ML estimates for possibly hypothetical materials (not calculations):

amorphous Si0.78Ti0.22O2 / ML-r²SCAN (remark: a learned potential made the glass) / predicted electronic gap counting tail states: 3.73 eV
amorphous Si7Sb4Te82Se7 / ML-r2SCAN+rVV10 (remark: a learned potential made the glass) / E-modulus: 18.3 GPa
Sr4AgAs3Pt2 (Cc) / ML-r²SCAN / plasma energy ħω_p: 1.63 eV
K3NbSe4 (Pnma), tungsten at the niobium position / ML-DD-RSH-CAM (remark: further charges may be stable) / ε(0/1-) − Ev: 2.80 eV
C11H16ClNO3 (C2/c) / ML-r2SCAN+rVV10 / electron effective mass m*: 7.4 m0
HgTi3V2Si2O16 (C2/m) / ML-GGA-PBEsol / shear modulus: 46.0 GPa
AuW deposited on Al2O3 / ML-r²SCAN (remark: a learned potential made the glass) / work of separation with slabs frozen at the interface geometry: 0.81 J m-2
amorphous As10Ge41Se49 / ML-HSE (remark: a learned potential made the glass) / predicted bandgap without tail states: 1.85 eV
BeCdSe2 (P63mc), temperature: 300 / ML-r²SCAN / κL (avg., isotopically pure, 300 K, r2SCAN-BTE): 8.3 W m⁻¹ K⁻¹
tetragonal Zn2TiO4 (110), from the bulk band edges / ML-r²SCAN / ionization potential (IP): 6.39 eV
amorphous Co56Fe29Si15 / ML-r²SCAN (remark: a learned potential made the glass; the modulus is about 15% above a fully relaxed glass's) / E-modulus: 165 GPa
GeNbO4 (P1) / ML-r²SCAN / predicted band gap: 1.85 eV
MgSe/AlxGa1−xSb (x = 0.75) heterojunction grown on In0.125Ga0.875Sb(001) / ML-HSE06 with spin–orbit coupling (remark: this method failed a lab check) / barrier height for electrons going from MgSe to Al0.75Ga0.25Sb: 0.29 eV
Hf3CoW2O12 (R32) / ML-r²SCAN / predicted band gap: 0.20 eV
amorphous Ba0.77Al0.14Hf0.09O1.16 / ML-r2SCAN+rVV10 (remark: a learned potential made the glass) / E-modulus: 46.4 GPa
crystalline InTaC2 deposited on HfO2 / ML-r²SCAN (remark: a learned potential made the glass) / work of separation with slabs frozen at the interface geometry: 1.36 J m-2